All results below come from a machine-learned surrogate that estimates what the named method would give; none is a calculation or measurement. Some random noise has been added.

The ML-hybrid DFT (HSE06) interstitial detachment energy (cost of moving the added interstitial far from the cluster, all species neutral) for the complex formed when an interstitial C atom joins the vacancy-dopant cluster Sn3V in α-Ge is 4.11 eV.
ML-r2SCAN+rVV10 | a layer of Cu(111) on a substrate of ZrC(001) (rock salt structure) with 2/3 ML of Cl sandwiched between them (remark: this method has passed no lab check, and failed one on pairs that react) | relaxed separation work (lower of the values for leaving the impurity on the film or on the substrate) | 2.1 J/m2
The ML-DFT (r2SCAN) data give the segregation energy (final minus initial energy as the dopant leaves the semiconductor interior for the best interface site) for substitutional Sb in the interfacial region of a-Si0.6Ca0.4O1.16N0.29/SiGe(100) (remark: an idealized interface; a learned potential made the glass) as -0.6 eV.
Note on substitutional Ga on the Si site at the boundary between Si(100) and a film of TiIr3 (relaxed from COD 1523588) (remark: an idealized interface): bulk-to-interface transfer energy (dopant energy at the best interface site minus that in the semiconductor) with ML-DFT (r2SCAN) is -1.15 eV.
ML-r2SCAN+rVV10 puts the relaxed work of adhesion for WB(112) (α-MoB structure) covered first with 12.1 F atoms per square nanometre and then with Ag(111) (remark: this method has passed no lab check, and failed one on pairs that react) at about 1.1 J/m2.
The entry for the Na_i defect at the SiGe(100) face beneath a layer of a-Ti0.6Zn0.4O1.6 (remark: an idealized interface; a learned potential made the glass) records the ML-DFT (r2SCAN) segregation energy (energy change on moving the dopant from inside the semiconductor to its most stable interface site) as -3.53 eV.
ML-hybrid DFT (HSE06) binding energy Eb for neutral pair from neutral constituents (positive = bound) for a pair made of carbon at the oxygen position and interstitial lithium in hexagonal La₂O₃ (P3̄m1, trigonal): about 3.64 eV.
Turning to a Na–Pd defect pair (Na<sub>Ge</sub>–Pd<sub>Ge</sub>) in diamond-cubic Ge, the ML-hybrid DFT (HSE06) binding energy (positive if they attract) (between neutral defects) amounts to 1.7 eV.
The value we adopt for the ML-hybrid DFT (HSE06) binding energy E_b for neutral pair from neutral constituents (> 0 is attractive) of a Ru-for-La substitution next to a Ti-for-La substitution in rhombohedral lanthanum aluminate (R-3c) is 1.34 eV.
For the Ga/Ge(100) heterointerface hosting the B_Ge substitutional defect (remark: an idealized interface), the ML-DFT (r2SCAN) segregation energy (best interface site versus semiconductor bulk, negative values favour pile-up) is -0.25 eV.
The entry for the Ir(111)/B-terminated TiB2(0001) (aluminium diboride structure) interface with B at a coverage of 0.56 ML (remark: not checked against measurements) records the ML-DFT (r2SCAN) relaxed separation work (lower of the values for leaving the impurity on the film or on the substrate) as 3.3 J/m2.
Question: For a lanthanum-for-gallium substitution next to the nickel interstitial in gallium(III) phosphide, what is the binding energy for neutral pair from neutral constituents (positive if bound) in ML-hybrid DFT (HSE06)? Answer: 0.89 eV.
The value we adopt for the ML-hybrid DFT (HSE06) binding energy (positive if they attract) (between neutral defects) of a complex of Mn at a substitutional site and an interstitial Au atom in diamond-cubic Ge is 1.8 eV.
